Surrogate-model predictions for possibly hypothetical materials (not first-principles results).

compound & space group & functional & predicted band gap [eV] \\
\hline
NaSc2AgF10 & P63 & ML-HSE06 & 2.93 \\
rhombohedral Np$_3$LiCs$_2$O$_{12}$ & R$\bar{3}$m & ML-r2SCAN & 0.95 \\